Machine-learning estimates for possibly hypothetical materials (not calculations).

| Crystal | Symmetry | Theory | Drude plasma frequency [eV] |
|---|---|---|---|
| monoclinic Zn<sub>2</sub>NiMg<sub>8</sub> | C2/m | ML-r2SCAN | 5.76 |